According to ML-r2SCAN meta-GGA, Ir3Zr2Ge (space group No. 166) has an imaginary part of the dielectric constant due to interband transitions at 0.5 eV of 61.
At the ML-r2SCAN meta-GGA level, Ga2CaSi2 (space group No. 164) shows an imaginary part of the dielectric constant due to interband transitions at 0.5 eV of 2.48.
At the ML-r2SCAN meta-GGA level, Rh3PdC3 (space group No. 148) shows an imaginary part of the dielectric constant due to interband transitions at 0.5 eV of 70.
At the ML-r2SCAN meta-GGA level, Sn2Au5Ca (space group No. 71) shows an imaginary part of the dielectric constant due to interband transitions at 0.5 eV of 68.